Pt₃RuSc₄(2 1 1) slab (P4/mmm, tetragonal) by ML-DFT (PBEsol) => E_surf 1.77 J/m²
O3Zr3Ga (Fd-3m), (111) surface by ML-r2SCAN+rVV10 => E_surf 1.40 J/m²
CuTa₂O₆ (copper(II) tantalate) (P1, triclinic), (1 0 1) facet by ML-DFT (r2SCAN) => E_surf 1.04 J/m²
Y₂H₃Te(213̄0) slab (P3̄m1, trigonal) by ML-DFT (r2SCAN) => E_surf 0.72 J/m²